ML estimates for real and hypothetical materials (not calculations)

crystal & space group & case & functional & result \\
\hline
Ca-terminated CaSnO3(010)/CoAl(110) interface & - & - & ML-r2SCAN+rVV10 with HSE06 band edges & n-type Schottky barrier 0.34 eV \\
Ra2SrP2O8 & C2/c & - & ML-r2SCAN meta-GGA & shear modulus 30.2 GPa \\
ZrAg2Zn9 & I4_1/amd & (112) slab & ML-r2SCAN meta-GGA & WF 4.25 eV \\
scheelite-type strontium chromate & - & - & ML-r2SCAN+U & estimated energy band gap 2.80 eV \\